Calculated results with some random noise added

Formula	Symmetry	System	Method	Remark	Result
monoclinic Ga2O3	-	Zn_Ga-N_O complex	approximate HSE06 hybrid DFT	-	(2+/3+) CTL above the VBM 1.18 eV
rutile GeO2	P42/mnm	As_Ge-As_Ge complex	approximate HSE06 hybrid DFT	at or just beyond a band edge in HSE06	(2-/0) CTL above the VBM 4.27 eV
alpha-Al2O3	R-3c	Zn on Al's site next to Zr on Al's site	approximate HSE06 hybrid DFT	-	(0/+) CTL above the VBM 0.42 eV
wurtzite AlN	P63mc	Sc on Al's site next to interstitial H	approximate HSE06 hybrid DFT	-	(-/+) CTL above the VBM 3.08 eV
HfZrO4	Pc	Ti_Hf defect, chemically ordered alloy	approximate HSE06 hybrid DFT	the host may rearrange around Ti_Hf(+2)	(+/2+) CTL above the VBM 0.37 eV
GaN	-	v_Ga-Si_Ga complex	approximate HSE06 hybrid DFT	-	(2-/-) CTL above the VBM 2.09 eV
baddeleyite-type HfO2	-	Cu_i-Mg_Hf complex	approximate HSE06 hybrid DFT	-	(+/2+) CTL above the VBM 0.5 eV
Si	-	O_i-Au_Si complex	approximate HSE06 hybrid DFT	-	(0/+) CTL above the VBM 0.36 eV
cubic Y2O3	Ia-3	vacancy of Y next to interstitial H	approximate HSE06 hybrid DFT	-	(4-/2-) CTL above the VBM 4.84 eV
rhombohedral LaAlO3	R-3c	N_O-Ca_La complex	approximate HSE06 hybrid DFT	-	(2-/-) CTL above the VBM 2.26 eV
4H-SiC	P63mc	O_i-B_Si complex	approximate HSE06 hybrid DFT	B_Si–O_i(+1) can rearrange into a lower defect; B_Si–O_i can rearrange into a lower defect	(0/+) CTL above the VBM 0.65 eV
zircon-type HfSiO4	-	N_O-La_Hf complex	approximate HSE06 hybrid DFT	-	(-/0) CTL above the VBM 1.97 eV
monoclinic ZrO2	-	Y_Zr-La_Zr complex	approximate HSE06 hybrid DFT	-	(2-/0) CTL above the VBM 1.14 eV
beta-Si3N4	-	Ge_Si-C_N complex	approximate HSE06 hybrid DFT	-	(-/0) CTL above the VBM 2.17 eV
alpha-CaF2	-	Y_Ca defect	approximate HSE06 hybrid DFT	the host may rearrange around Y_Ca(-1)	(-/+) CTL above the VBM 8.5 eV
InGaZnO4	P2/m	O_i-Mg_Zn complex, chemically ordered alloy	approximate HSE06 hybrid DFT	-	(+/2+) CTL above the VBM -0.08 eV